Surrogate-model predictions

ML-r2SCAN+rVV10 run on perovskite SrBiO3(010) deposited on orthorhombic Rh2S3(010) finished: ideal work of separation = 1.53 J/m2
ML-r2SCAN+rVV10 run on bcc Nb(100) deposited on cubic RuGe(100) (remark: this method failed a lab check: work of separation) finished: ideal work of separation = 4.47 J/m2
ML-r2SCAN+rVV10 run on P63/mmc Lu(0001) on F-43m GaN(111)A (remark: this method failed a lab check: work of separation) finished: ideal work of separation = 4.46 J/m2
ML-r2SCAN+rVV10 run on Cu(001)/La2O3(0001) (A-type sesquioxide type) stack (remark: this method failed a lab check: a work of adhesion's change between two substrates) finished: ideal work of separation = 0.98 J/m2
ML-r2SCAN+rVV10 run on fcc Co(110) deposited on cubic Mo3Ga(111) finished: ideal work of separation = 5 J/m2
ML-r2SCAN+rVV10 run on trigonal Ta2C(01-11) deposited on cubic MgAu(110) finished: ideal work of separation = 2.39 J/m2
ML-r2SCAN+rVV10 run on L12 NbIr3(110) deposited on C15 LuIr2(100) finished: ideal work of separation = 4.69 J/m2
ML-r2SCAN+rVV10 run on Pm-3m PbTiO3(110) on P-3m1 La2O3(01-11) finished: ideal work of separation = 1.3 J/m2
ML-r2SCAN+rVV10 run on B20 PdGa(100) deposited on cubic YSb(100) finished: ideal work of separation = 1.43 J/m2
ML-r2SCAN+rVV10 run on cubic ScB12(110) deposited on NaTl-type LiGa(110) finished: ideal work of separation = 2.54 J/m2
ML-r2SCAN+rVV10 run on P63/mmc Ti2AlN(0001) on P63/mcm Hf5Ge3(0001) finished: ideal work of separation = 4.09 J/m2
ML-r2SCAN+rVV10 run on antifluorite Ir2P(100) deposited on orthorhombic YSi(111) finished: ideal work of separation = 4.68 J/m2
ML-r2SCAN+rVV10 run on Ir(111)/VN(110) (rock salt type) stack (remark: this method has passed no lab check, and failed one on pairs that react) finished: ideal work of separation = 3.65 J/m2
ML-r2SCAN+rVV10 run on tetragonal MnF2(100) deposited on cubic Ba2MgWO6(110) finished: ideal work of separation = 1.12 J/m2
ML-r2SCAN+rVV10 run on antiperovskite Ti3InN(111) deposited on antifluorite K2Te(111) (remark: this method failed a lab check: work of separation) finished: ideal work of separation = 0.8 J/m2
ML-r2SCAN+rVV10 run on cubic ScAl3(110) deposited on hexagonal Zr3Al3C5(0001) finished: ideal work of separation = 2.39 J/m2